Machine-learning estimates, not calculations

ML-estimated r2SCAN+rVV10 gives I41/amd Sn(101) on Ibam Ba2ZnSb2(011) (remark: this method failed a lab check: work of separation) a work of separation per unit area of 0.91 J m-2.